Properties predicted by machine learning for materials that may not exist (not first-principles results)

With ML-r2SCAN+rVV10, we obtain for Na2BeGeTe4 (I-4, no. 82) a mh* of 0.5 m_e. With ML-r²SCAN, we obtain for HgGaO2 (C2/m, no. 12) a mh* of 0.5 m_e. With ML-r2SCAN+rVV10, we obtain for Tl2Ge2Se5 (C2/c, no. 15) a mh* of 1.2 m_e. With ML-r2SCAN+rVV10, we obtain for C10H8I12O2Lu2 (P-1, no. 2) a mh* of 2.9 m_e. Calculations on C14H8Se4 (Cc) with ML-r2SCAN+rVV10 yield a mh* of 4 m_e. With ML-r2SCAN+rVV10, we obtain for Ge2SiS6 (Ccce, no. 68) a mh* of 1.4 m_e. Calculations on CaCdSe2 (P-4m2, no. 115) with ML-r2SCAN+rVV10, without spin-orbit coupling, averaged at 300 K, over all directions yield a ⟨mh*⟩ of 1.5 m_e. Calculations on InV3O9 (C2/c, no. 15) with ML-r2SCAN+rVV10, without spin-orbit coupling, averaged at 300 K, over all directions yield a ⟨mh*⟩ of 8 m_e. Calculations on Zn5SbAsO10 (P1, no. 1) with ML-r2SCAN+U yield a mh* of 5 m_e. Calculations on CaNi9O10 (P-1, no. 2) with ML-r2SCAN+U yield a mh* of 2.6 m_e. With ML-r²SCAN, we obtain for Bi6ZnO4(AsO4)4 (P1, no. 1) a mh* of 7 m_e. Calculations on LuAl2SnSCl9 (P-1) with ML-r2SCAN+rVV10 yield a mh* of 6 m_e. With ML-r²SCAN, we obtain for CaZn4O5 (P3m1) a mh* of 2.9 m_e. Calculations on BaRaLi4Ta4O14 (C2/c, no. 15) with ML-r²SCAN yield a mh* of 4 m_e. With ML-r2SCAN+rVV10, we obtain for C10H10F2Cu2N2 (P-1) a mh* of 7 m_e. Calculations on EuTiSbO6 (Cc) with ML-r²SCAN yield a mh* of 6 m_e. With ML-HSE06 with spin-orbit coupling where it matters, averaged at 300 K, over all directions, we obtain for Cd4Si3SnP8 (I-42d) an average hole effective mass (HSE06) of 0.5 m_e. With ML-r²SCAN, we obtain for ZnH2Se2O8 (C2) a mh* of 5 m_e. With ML-r2SCAN+U+rVV10, we obtain for ScVF6 (C2/c, no. 15) a mh* of 22 m_e. With ML-r²SCAN, we obtain for Mg4MnTe5 (Cm, no. 8) a mh* of 1.6 m_e. Calculations on Rb2Ag2PtCl6 (C2/m) with ML-r2SCAN+rVV10 yield a mh* of 3.0 m_e. With ML-r²SCAN, we obtain for Cd2AuSbS4 (P-3m1, no. 164) a mh* of 0.8 m_e. With ML-r2SCAN+U, we obtain for Cs2MnU3O12 (P-31m) a mh* of 3 m_e. Calculations on SrMnF4 (Cmcm, no. 63) with ML-r2SCAN+U yield a mh* of 12 m_e. With ML-r²SCAN, we obtain for RbY5S8 (C2/m, no. 12) a mh* of 1.5 m_e. With ML-r2SCAN+rVV10, we obtain for LiSbAsO2F7 (P-1, no. 2) a mh* of 23 m_e. With ML-r2SCAN+rVV10, we obtain for C20H28Ag2N4O10Se2 (P-1, no. 2) a mh* of 9 m_e. With ML-r2SCAN+U, we obtain for K2MnBiMoF10 (R-3) a mh* of 14 m_e. Calculations on RaReO4Cl (C2/m, no. 12) with ML-r²SCAN yield a mh* of 5 m_e. Calculations on YBi2TaO7 (Imma, no. 74) with ML-r²SCAN yield a mh* of 2.0 m_e. Calculations on Se19H18OS (P-1, no. 2) with ML-r2SCAN+rVV10 yield a mh* of 4 m_e. Calculations on Re2Hg18As6P3Br15 (P-1, no. 2) with ML-r2SCAN+rVV10 yield a mh* of 3.0 m_e.